Machine-learning estimates, not calculations

crystal & method & remark & result \\
\hline
Pnma CaTiO3(010) on F-43m ZnS(110) & ML-predicted r2SCAN+rVV10 & - & work of separation per unit area 0.82 J/m² \\
film of Ni(110) on tetragonal BaTiO$_{3}$(110) & ML-predicted r2SCAN+rVV10 & this method failed a lab check: work of separation & work of separation per unit area 1.41 J/m² \\
R-3c LaCuO3(01-12) on Fm-3m TbTe(100) & ML-predicted r2SCAN+rVV10 & - & work of separation per unit area 4.11 J/m² \\
film of ZrGe$_{2}$(010) on CaF$_{2}$(110) & ML-predicted r2SCAN+rVV10 & this method failed a lab check: work of separation & work of separation per unit area 0.94 J/m² \\
Pnma HfSi(001) on Pm-3m ScPt3(110) & ML-predicted r2SCAN+rVV10 & - & work of separation per unit area 4.16 J/m² \\
ruthenium diboride-structured OsB$_{2}$(210)–Cd(0001) interface & ML-predicted r2SCAN+rVV10 & this method has passed no lab check, and failed one on pairs that react & interface separation energy 1.87 J/m² \\
film of Ni$_{3}$Si(100) on MnSb(10$\bar{1}$1) & ML-predicted r2SCAN+rVV10 & - & work of separation per unit area 3.44 J/m² \\
film of IrO$_{2}$(110) on Nb$_{3}$Al$_{2}$C(100) & ML-predicted r2SCAN+rVV10 & - & work of separation per unit area 4.38 J/m² \\
film of ZrMo$_{2}$(111) on TlBiTe$_{2}$(0001) & ML-predicted r2SCAN+rVV10 & this method failed a lab check: work of separation & work of separation per unit area 1.7 J/m² \\
Fm-3m Au(111) on P63/mmc ZrNi3(0001) & ML-predicted r2SCAN+rVV10 & - & work of separation per unit area 3.33 J/m² \\
film of Al(111) on TmN(100) & ML-predicted r2SCAN+rVV10 & this method failed a lab check: work of separation & work of separation per unit area 1.71 J/m² \\
film of InPS$_{4}$(100) on InP(100) & ML-predicted r2SCAN+rVV10 & - & work of separation per unit area 1.25 J/m² \\
cubic perovskite-structured SrVO$_{3}$(110)–Ag(001) interface & ML-predicted r2SCAN+rVV10 & this method has passed no lab check, and failed one on pairs that react & interface separation energy 0.79 J/m² \\
Cmcm TiSi2(001) on I4/mmm TiH2(101) & ML-predicted r2SCAN+rVV10 & - & work of separation per unit area 2.27 J/m² \\
film of Ba$_{3}$SiO$_{5}$(112) on RbSmO$_{2}$(10$\bar{1}$4) & ML-predicted r2SCAN+rVV10 & - & work of separation per unit area 0.59 J/m² \\
film of Cu$_{3}$Au(111) on YbHg(110) & ML-predicted r2SCAN+rVV10 & - & work of separation per unit area 2.46 J/m² \\
film of Ta$_{2}$Se(001) on GeAsSe(001) & ML-predicted r2SCAN+rVV10 & this method failed a lab check: work of separation & work of separation per unit area 0.35 J/m² \\
Y-terminated aluminium diboride-structured YB$_{2}$(11$\bar{2}$1)–In(101) interface & ML-predicted r2SCAN+rVV10 & this method has passed no lab check, and failed one on pairs that react & interface separation energy 1.82 J/m² \\
film of Y$_{5}$Si$_{3}$(10$\bar{1}$0) on SrZn$_{2}$As$_{2}$(10$\bar{1}$1) & ML-predicted r2SCAN+rVV10 & this method failed a lab check: work of separation & work of separation per unit area 1.72 J/m² \\
Fm-3m Rh(111) on Pm-3m SmRh(110) & ML-predicted r2SCAN+rVV10 & - & work of separation per unit area 3.85 J/m² \\
film of K$_{2}$Se$_{3}$(110) on Si(111) & ML-predicted r2SCAN+rVV10 & - & work of separation per unit area 1.42 J/m² \\
film of t-HfO$_{2}$(100) on Ca$_{2}$Ta$_{2}$O$_{7}$(110) & ML-predicted r2SCAN+rVV10 & - & work of separation per unit area 1.88 J/m² \\
Pnma ZrGe(001) on P4/mmm CoPt(001) & ML-predicted r2SCAN+rVV10 & - & work of separation per unit area 3.77 J/m² \\
film of RuTe$_{2}$(111) on RbHoS$_{2}$(10$\bar{1}$4) & ML-predicted r2SCAN+rVV10 & - & work of separation per unit area 0.47 J/m² \\